Within ML-r²SCAN with HSE06 band edges, a B dopant on a Sc site in Sc3InS6 [R3, #146] (remark: further charges may be stable) is found to have a (0/+) donor level above the valence band of 0.32 eV.
the In0.3125Ga0.6875As0.375Sb0.625/Zn0.25Mg0.75Se0.75Te0.25 heterojunction grown on Zn0.625Cd0.375Se(001) was studied in ML-HSE06 with spin–orbit coupling (remark: this method failed a lab check), where its barrier height for holes going from In0.3125Ga0.6875As0.375Sb0.625 to Zn0.25Mg0.75Se0.75Te0.25 equals 1.70 eV.
Within ML-r²SCAN+U, the (001) surface of ZnMo2O5 [Cmcm] (from the bulk band edges) is found to have an ionization potential (IP) of 5.42 eV.
Sr2In3 [Fdd2, #43] was studied in ML-r²SCAN, where its ΔEf equals -0.55 eV per atom.
Within ML-r²SCAN+rVV10, NbAu2(10-11) [P6/mmm] on a NbIr(101) [P4/mmm] substrate (remark: this method failed a lab check) is found to have an ideal work of separation of 4.11 J/m2.
Within ML-r²SCAN+rVV10, Ba5InSe6 [C2/m, #12] is found to have a plasma energy of 0.85 eV.
the Ca3GaN(100) surface [C2/m, #12] was studied in ML-r²SCAN, where its work function Φ equals 2.91 eV.
SrLa on amorphous HfSiO4 was studied in ML-r²SCAN (remark: a learned potential made the glass; this method failed a lab check), where its EWF equals 3.63 eV.
Within ML-r²SCAN, AuZn on α-Ga2O3(0001) is found to have an interface energy of 0.78 J/m2.
Within ML-r²SCAN+rVV10 with HSE06 band edges, the SiC(110) [F-43m]/SiB3(010) [Imma] interface is found to have a barrier height for holes going from SiC to SiB3 of -0.46 eV.
Within ML-r²SCAN with HSE06 band edges, Pd2B on β-Ga2O3(-201) (remark: this method failed a lab check) is found to have an electron injection barrier of 0.27 eV.
Within ML-r²SCAN, Zr6Sn2SN3 [Pmma, #51] is found to have a ΔEf of -1.39 eV per atom.
Within ML-HSE06 with spin–orbit coupling, Al0.125Ga0.875As0.25P0.75/In0.4375Ga0.5625As0.8125P0.1875 on Al0.375Ga0.625P(001) (remark: this method failed a lab check) is found to have a barrier height for holes going from Al0.125Ga0.875As0.25P0.75 to In0.4375Ga0.5625As0.8125P0.1875 of -0.65 eV.
LaGe2B [P6222] was studied in ML-r²SCAN, where its electron-phonon resistivity at 300 K equals 43.3 micro-ohm cm.
Within ML-r²SCAN+rVV10, Ru(0001) on Sr-ended SrSnO3(010) (orthorhombic perovskite structure) (remark: this method failed a lab check) is found to have an ideal work of separation of 0.96 J/m2.
Li2Rh3Sn [P-3m1, #164] was studied in ML-r²SCAN, where its bulk modulus B0 equals 138 GPa.
a largely disordered NiSc/ZrO2 stack, with 4.5 interfacial O atoms per nm² was studied in ML-r²SCAN (remark: a learned potential made the glass), where its work of separation W_sep without relaxation equals 4.40 J/m2.
TiRuO3F [P21/c, #14] (at 300 K) was studied in ML-r²SCAN+rVV10, where its κL (isotopically pure) equals 13.7 W/(m·K).
Within ML-HSE, Ge22As38Te12S28 glass (remark: a learned potential made the glass) is found to have a predicted bandgap without tail states of 1.81 eV.
Within ML-r²SCAN, 38Ga2O3·36La2O3·26Y2O3 glass (remark: a learned potential made the glass) is found to have a ΔEf of -3.10 eV per atom.
Within ML-r²SCAN, Sn on β-Ga2O3(-201) is found to have an interface energy of 0.88 J/m2.
Within ML-r²SCAN, Ge4Te19Se77 glass (remark: a learned potential made the glass) is found to have a static relative permittivity of 13.4.
Within ML-r²SCAN, a neutral Ir-site vacancy in Ni7IrS5 [Cmcm, #63] (Ir-rich) is found to have a ΔEf of 0.69 eV.
Within ML-r²SCAN, quasi-harmonic to first order, Ta7Cu24Pt7 [Imm2, #44] is found to have a r2SCAN-calculated average linear thermal expansivity at T = 300 K of 10.1 10⁻⁶/K.